Note: every value here is a machine-learned estimate of the named method's result; none was calculated or measured. Some random noise has been added.

Result for an extra Nb atom between lattice sites at the buried interface of CrGe (FeSi type)-covered Si(111) (remark: an idealized interface), ML-predicted r2SCAN level, interface segregation energy (lowest-energy interface site minus semiconductor bulk site): -1.54 eV.
We consider the 1NN complex of F at an interstitial site with the La_B substitutional defect in BAs (F-43m), for which the ML-predicted HSE06 pair binding energy (energy of the isolated neutral defects minus that of the neutral pair) is 1.55 eV.
Checked the ML-predicted r2SCAN relaxed work of adhesion for an overlayer of Au(111) on Ti-ended tetragonal perovskite-type PbTiO3(100) with B at an areal density of 3.1 nm^-2 at the buried interface (remark: not checked against measurements) and got 0.7 J/m2.
In the case of the Au(001)/rhombohedral MoB2-type MoB2(10-14) stack with a sheet density of 1.0e15 B atoms per cm² between the layers (remark: this method has passed no lab check, and failed one on pairs that react), the interfacial work of separation (both surfaces relaxed, impurity retained by the one that binds it more strongly) from ML-predicted r2SCAN+rVV10 is 1.99 J/m².
Entry for the VIr/Si(001) heterointerface hosting an extra Ti atom between lattice sites (remark: an idealized interface): ML-predicted r2SCAN segregation energy (negative when the best interface site is more stable than a site inside the semiconductor) = -1.9 eV.
Modelling Ru(0001) on tugarinovite-type MoO2(100) with 8.5 atoms/nm² of N trapped beneath the film (remark: not checked against measurements) with ML-predicted r2SCAN, one finds that the work of separation (relaxed separated slabs minus the joined interface, per unit area, with the impurity on its preferred side) is 1.5 J/m2.
In the ML-predicted r2SCAN description of the Zn interstitial located at the Si(110)/CuAl boundary (remark: an idealized interface), the segregation energy (final minus initial energy as the dopant leaves the semiconductor interior for the best interface site) is about -2.65 eV.
In ML-predicted HSE06, the neutral complex binding energy associated with an interstitial Pt atom next to Au occupying one Ge site in SiGe is about 1.2 eV.
Note that the ML-predicted r2SCAN energy of segregation (dopant at the optimal interface site minus dopant in the semiconductor) for a single Ru interstitial in the interfacial region of Ta2Ni (relaxed from COD 1524530)/Si(001) (remark: an idealized interface) is about -2.1 eV.
